Estimated by a model fitted to DFT

## P-4m2 InGaP2(100) [zincblende (110)] on Pbam Bi2Al4O9(010)
ML-r2SCAN+rVV10 results
ideal work of separation: 0.5 J m-2

## cubic MgCu$_{2}$(100) grown on tetragonal NbGa$_{3}$(001)
ML-r2SCAN+rVV10 results
ideal work of separation: 2.69 J m-2

## trigonal TiTe$_{2}$(0001) grown on cubic CdTe(100)
ML-r2SCAN+rVV10 results
remark: this method failed a lab check: work of separation
ideal work of separation: 0.27 J m-2

## I41/amd YSi2(101) on I4/mmm La2BiO2(101)
ML-r2SCAN+rVV10 results
ideal work of separation: 1.84 J m-2